Approximate values: calculated results with some random noise added.

In the case of the H-doped Rh Σ11(113) GB (interstitial site 1), the segregation energy per defect from approximate r2SCAN meta-GGA is -0.40 eV.
Using approximate r²SCAN with HSE06 band edges, we find that the electron barrier for Ni2Si on top of β-Ga2O3(001) (remark: this method failed its lab check) is 0.15 eV.
With the approximate r2SCAN meta-GGA functional, the upper bound on the migration barrier (in all three dimensions) for migration of the Ge_Ti–V_Ti pair in tetragonal TiO2 (I41/amd, anatase, 4- charge state) (remark: The r2SCAN search in 96 sites also met a path whose top is at only about 2.0 eV) works out to 2.79 eV.
At the approximate r2SCAN meta-GGA level, the migration barrier (in all three dimensions) for carbon hopping between interstitial positions in cubic CdTe (F-43m, zinc-blende, neutral charge state, unpaired electrons: 2) (remark: If the spin changes on the way, to 0 unpaired electrons, the barrier in r2SCAN could be as low as 0.78 eV; If the spin changes on the way, to 0 unpaired electrons, the barrier in HSE06 could be as low as 0.80 eV) is about 1.22 eV.
For PbFCl-type LaSF(001)/cubic Ge(100), the valence offset (film less substrate) expected from approximate r²SCAN+rVV10 with HSE06 band edges is about -2.92 eV.
Our approximate HSE06 hybrid DFT estimate of the binding energy (positive if they attract) (between neutral defects) for the indium–vacancy pair (In_Ge–V_Ge) in diamond-cubic Ge is 1.52 eV.
What does approximate r2SCAN meta-GGA give for the migration barrier (along [0 0 1]) of Br migration by the interstitial mechanism in HfO2 (Pca21, polar orthorhombic, charge -1) (remark: In r2SCAN a form with the displaced host atom further from the guest, or the host further rearranged, lies up to 0.3 eV below the lowest compact form)? 0.9 eV.
Evaluating the binding energy (positive if they attract) (between neutral defects) for the scandium-tantalum pair (Sc_Hf–Ta_Hf) in monoclinic ordered Hf0.5Zr0.5O2 (Pc, an ordered alloy) with approximate HSE06 hybrid DFT gives about 4.1 eV.
With exchange and correlation described by approximate HSE06 hybrid DFT, the migration barrier (along [1 1 1]) for Ru migration by the interstitial mechanism in Y3Al5O12 (Ia-3d, garnet, charge +1, unpaired electrons: 1) is about 0.7 eV.
Within the approximate r2SCAN meta-GGA approximation, the unrelaxed work of separation for a-ZrO2 covered by Hf3Ir (remark: a learned potential made the glass) takes the value about 3.83 J/m².
Modelling Pd in W at 400 K with approximate r2SCAN meta-GGA, one finds that the free energy of segregation to grain boundaries is -1.27 eV.
